| crystal | space group | system | theory | remark | result |
|---|---|---|---|---|---|
| orthorhombic Ba1 F4 O1 Ti1 | Pbcm | - | ML-r²SCAN | - | mean electron mass 5.7 electron masses |
| MnTi$_{2}$O$_{6}$ (manganese titanium oxide) | Pnnm | - | ML-HSE | - | electronic permittivity 6.58 |
| FeBiCo metallic glass (atomic ratio Fe:Bi:Co = 55:25:20) | - | - | ML-r²SCAN | a learned potential made the glass | density 9.09 g/cm³ |
| SiC$_{3}$H$_{9}$Cl | P2$_{1}$/m | (001) surface plane | ML-r²SCAN+rVV10 | - | surface energy 0.07 J/m² |